Formula	Theory	Interfacial energy [J/m2]
LaGe/InAs(100) Schottky contact	ML-DFT-r2SCAN	-0.66
Ca5Ag3/6H-SiC(0001) Schottky contact	ML-DFT-r2SCAN	1.43
Lu3Si5/diamond(110) Schottky contact	ML-DFT-r2SCAN	3.57
K/4H-SiC(000-1) Schottky contact	ML-DFT-r2SCAN	2.18
Mg2La/6H-SiC(000-1) Schottky contact	ML-DFT-r2SCAN	1.13
RhTe2/diamond(100) Schottky contact	ML-DFT-r2SCAN	4.33
AgZn on GaN(000-1)	ML-DFT-r2SCAN	1.24
FeCo2Si/GaN(000-1) Schottky contact	ML-DFT-r2SCAN	2.82